Output of a DFT surrogate for real and hypothetical materials

Crystal & Theory & Equilibrium interfacial distance d$_0$ [Å] \\
\hline
RuAl(110) on PbF2(111) (fluorite structure) & ML-r2SCAN+rVV10 & 1.91 \\
Rh(001) on La2O3(0001) (A-type sesquioxide structure) & ML-r2SCAN+rVV10 & 1.78 \\
La$_2$SiO$_5$(100)–NiAl(110) interface & ML-r2SCAN+rVV10 & 2.33 \\
Sc$_2$O$_3$(110)–CoAl(110) interface & ML-r2SCAN+rVV10 & 1.82 \\